Surrogate-model predictions

formula  case  method  complex binding energy, Nb_Hf(0) + W_Hf(0) → Nb_Hf–W_Hf(0) [eV]
monoclinic HfO2  1NN complex of Nb at a site normally held by Hf with substitutional W on the Hf site  ML-estimated HSE06  0.05